{"compound": "NbOsTe₄ homobilayer", "method": "ML-r²SCAN+rVV10", "remark": "this method failed a lab check", "energy per unit area required to separate the layers [J m-2]": 0.37}
{"compound": "Li₂KLaF₆ (lithium potassium lanthanum fluoride)", "space_group": "P2₁", "method": "ML-r²SCAN", "predicted bandgap [eV]": 7.5}
{"compound": "C11H16BrClNOPt", "space_group": "P-1", "method": "ML-r²SCAN+rVV10", "predicted bandgap [eV]": 2.6}
{"compound": "Sr-Ga-Co-Ni compound Sr₃Ga₁₈Co₂Ni", "space_group": "Cmcm", "method": "ML-r²SCAN", "predicted bandgap [eV]": 0.0}
{"compound": "crystalline TiV/a-Al₂O₃ gate stack, interfacial oxygen 2 nm⁻²", "method": "ML-r²SCAN", "remark": "a learned potential made the glass; this method failed a lab check", "gate electrode EWF [eV]": 3.6}
{"compound": "Ba4 Bi2 O12 Sb2", "space_group": "P1", "method": "ML-r²SCAN+rVV10", "E_f [eV/atom]": -2.3}
{"compound": "TiZnCd3Pt3", "space_group": "Pmma", "method": "ML-r²SCAN", "mean linear CTE at 300 K [ppm/°C]": 13}
{"compound": "In₀.₆₈₇₅Al₀.₀₆₂₅Ga₀.₂₅As/In₀.₁₂₅Al₀.₇₅Ga₀.₁₂₅Sb heterostructure, coherently strained to (110)-oriented InAs₀.₈₇₅Sb₀.₁₂₅", "method": "ML-HSE06 + SOC", "remark": "this method failed a lab check", "barrier height for electrons going from In₀.₆₈₇₅Al₀.₀₆₂₅Ga₀.₂₅As to In₀.₁₂₅Al₀.₇₅Ga₀.₁₂₅Sb [eV]": 1.4}
{"compound": "Co₈NiPd₇Se₁₆ (cobalt nickel palladium selenide)", "space_group": "P2/m", "method": "ML-r²SCAN", "Drude plasma energy ħΩ_p [eV]": 1.9}
{"compound": "film of a-Ti₀.₈La₀.₂O₁.₉ on ML WSe₂", "method": "ML-r²SCAN with hybrid band edges", "remark": "a learned potential made the glass; this method failed a lab check", "conduction band discontinuity (Ti₀.₈La₀.₂O₁.₉ minus WSe₂) [eV]": 0.3}
{"compound": "Cu3ReO2(PO4)2", "space_group": "P21/m", "method": "ML-r²SCAN", "remark": "without LO-TO splitting", "ω_max(Γ) [cm^-1]": 1169}
{"compound": "H5 Hf4 N1", "space_group": "R3̄m", "method": "ML-r²SCAN", "K0 [GPa]": 177}
{"compound": "Ra2In2O5", "space_group": "Ima2", "system": "neutral Ra vacancy, Ra-rich", "method": "ML-r²SCAN", "ΔEf [eV]": 7.9}
{"compound": "GaSb/Al₀.₁₂₅Ga₀.₈₇₅As₀.₁₈₇₅Sb₀.₈₁₂₅ heterostructure, coherently strained to (001)-oriented InAs", "method": "ML-HSE06 + SOC", "remark": "this method failed a lab check", "barrier height for holes going from GaSb to Al₀.₁₂₅Ga₀.₈₇₅As₀.₁₈₇₅Sb₀.₈₁₂₅ [eV]": 0.1}
{"compound": "S5 Sb6", "space_group": "C2/m", "method": "ML-HSE", "predicted bandgap [eV]": 0.0}
{"compound": "Cd₀.₅₆₂₅Zn₀.₄₃₇₅Se/In₀.₆₈₇₅Ga₀.₃₁₂₅As₀.₆₈₇₅Sb₀.₃₁₂₅ heterostructure, coherently strained to (001)-oriented InP", "method": "ML-HSE06 + SOC", "remark": "this method failed a lab check", "barrier height for electrons going from Zn₀.₄₃₇₅Cd₀.₅₆₂₅Se to In₀.₆₈₇₅Ga₀.₃₁₂₅As₀.₆₈₇₅Sb₀.₃₁₂₅ [eV]": -0.2}
{"compound": "Mg-Zn-Ga compound Mg₄ZnGa₃", "space_group": "P4/mmm", "method": "ML-r²SCAN", "Drude plasma energy ħΩ_p [eV]": 9.0}
{"compound": "La₂Fe₁₃Co₂Ge₅ (lanthanum iron cobalt germanide)", "space_group": "P4/nmm", "method": "ML-r²SCAN", "Drude plasma energy ħΩ_p [eV]": 3.0}
{"compound": "Ni3 O3 Se2 Ti1", "space_group": "Cmc2₁", "method": "ML-HSE", "ε∞": 7.4}
{"compound": "NaFeO₃ (sodium iron oxide)", "space_group": "R3̄c", "system": "O interstitial migration, path: the easiest", "method": "ML-r²SCAN on a learned potential's paths", "barrier height for migration [eV]": 0.8}
{"compound": "monolayer GaSe on ZrTe2", "method": "ML-r²SCAN+rVV10 with HSE06 band edges", "remark": "this method failed a lab check", "Schottky barrier to the conduction band [eV]": 1.6}
{"compound": "film of WS₂(0001) (P6₃/mmc) on SrO₂(001) (I4/mmm)", "method": "ML-r²SCAN+rVV10", "remark": "this method failed a lab check", "work per unit area to separate the interface into two free surfaces [J m-2]": 0.4}
{"compound": "HfTh₂C (hafnium thorium carbide)", "space_group": "R3̄m", "system": "(101̄7) facet", "method": "ML-r²SCAN", "electron work function [eV]": 3.1}
{"compound": "B1 Na3 O7 Si1 V1", "space_group": "P2₁/m", "method": "ML-HSE", "predicted bandgap [eV]": 3.8}